Learned estimates of DFT results for known or invented materials (not first-principles results)

ML-HSE06 with spin–orbit coupling run on AlGaP (Al content 81.25%)–InAlP (In content 18.75%) heterointerface (substrate: GaP(001)) (remark: this method failed a lab check) finished: CBM of In0.1875Al0.8125P relative to Al0.8125Ga0.1875P = 0.0 eV